Crystal; Space group; Method; Total (electronic + ionic) dielectric constant
CeTh7O16; Fm-3m; ML-r²SCAN; 22.2
cubic Na2Se; Fm-3m; ML-r²SCAN and r²SCAN+rVV10; 6.08
C4HN7O3; P21/c; ML-r²SCAN; 4.28
cubic Li7RbSi8O20; P-43n; ML-r²SCAN and r²SCAN+rVV10; 5.00
monoclinic V3BiO9; C2/c; ML-r²SCAN; 17.2
orthorhombic MgCdBaAs2; Cmc21; ML-r²SCAN and r²SCAN+rVV10; 17.0
monoclinic VTa2Na5F14; Pc; ML-r²SCAN+U and HSE06; 6.9
tetragonal ScLiGeTe4; I-4; ML-r²SCAN and r²SCAN+rVV10; 11.6
monoclinic BiAlB2O6; C2; ML-PBE0; 6.36
orthorhombic GaH3; Cmcm; ML-r²SCAN; 7.7
Pr2NiHfO6; P21/c; ML-r²SCAN+U and HSE06; 20.0
tetragonal GdYP2O8; I-4m2; ML-HSE; 9.1